Surrogate-model predictions

Sr2Ge (001) grown on NaYS2 (10-14) by ML-estimated r2SCAN+rVV10 -> W_sep 0.83 J m⁻²
Pnma SrZrO3(010) on Fd-3m MgAl2O4(100) by ML-estimated r2SCAN+rVV10 -> W_sep 2.41 J m⁻²
LaCd (110) grown on Ti (0001) by ML-estimated r2SCAN+rVV10 -> W_sep 2.64 J m⁻²
R-3m Pt2Te3(0001) on C2/c ZnSiO3(100) by ML-estimated r2SCAN+rVV10 (remark: this method failed a lab check: work of separation) -> W_sep 0.49 J m⁻²
LaAsTe (100) grown on hexagonal GaN (10-10) by ML-estimated r2SCAN+rVV10 -> W_sep 1.08 J m⁻²
AuSn (10-11) grown on tetragonal YSi2 (103) by ML-estimated r2SCAN+rVV10 -> W_sep 1.5 J m⁻²
Zr3Te (110) grown on Au (110) by ML-estimated r2SCAN+rVV10 -> W_sep 4.36 J m⁻²
LaSb (100) grown on PtTe (0001) by ML-estimated r2SCAN+rVV10 -> W_sep 0.78 J m⁻²